Surrogate-model predictions for real and hypothetical materials (not simulated directly):

| formula | symmetry | system | theory | remark | result |
|---|---|---|---|---|---|
| amorphous Si65S35 | - | - | ML-r2SCAN with HSE06's shift | a learned potential made the glass; this method failed a lab check | predicted optical gap E_opt from Tauc extrapolation 1.75 eV |
| amorphous Al83Hf17 oxide | - | - | ML-r2SCAN meta-GGA | a learned potential made the glass | static dielectric constant 10.3 |
| Y6CoNi4As6Rh | Immm | - | ML-r2SCAN meta-GGA | - | predicted energy gap 0.00 eV |
| CsCa2MnO4(OH)4 | P-1 | - | ML-r2SCAN meta-GGA | - | bulk elastic modulus 30.4 GPa |
| Ca8SnBi5 | I-4 | - | ML-r2SCAN+rVV10 | - | Drude plasma energy ħΩ_p 1.29 eV |
| monoclinic Nb6C5(11-1)/rhombohedral LaCuO2(01-12), coincidence cell 2 | - | - | ML-r2SCAN+rVV10 | this method failed a lab check | ideal work of separation (W_sep) 1.82 J/m^2 |
| In2TeSeS | Cc | - | ML-HSE06 hybrid DFT | - | high-frequency dielectric constant ε_∞ 6.58 |
| amorphous As66Zn23Si11 oxide | - | - | ML-r2SCAN meta-GGA | a learned potential made the glass | static dielectric constant 8.4 |
| CaSc2B13N15 | P3m1 | - | ML-r2SCAN meta-GGA | - | ΔE_f -1.37 eV atom⁻¹ |
| NiAl(110)/arsenene monolayer junction | - | - | ML-r2SCAN+rVV10 | - | unrelaxed work of separation W_sep 1.11 J/m^2 |
| In3AlSb4 | P-43m | Pt incorporated on the In sublattice (PtIn) | ML-HSE06 hybrid DFT | further charges may be stable | trap level E_t − E_v (+1/0) 0.14 eV |
| YCu2 | Pnma | - | ML-r2SCAN, quasi-harmonic to first order | - | mean linear thermal expansion coefficient at room temperature from r2SCAN 14.7 ppm/K |
| corundum-type Mg4Nb2O9 | - | P incorporated on the O sublattice (PO) | ML-HSE06 hybrid DFT | further charges may be stable | acceptor ionization energy (0/−1) 3.30 eV |
| Zn6CdSiPt10(110) slab | P-42m | - | ML-r2SCAN meta-GGA | - | E_vac − E_F 4.77 eV |
| Zr2SiAs3(001) slab | P-4m2 | - | ML-r2SCAN meta-GGA | - | E_vac − E_F 5.36 eV |
| Nb3MoSe2S6 | Imm2 | - | ML-HSE06 hybrid DFT | - | predicted energy gap 0.00 eV |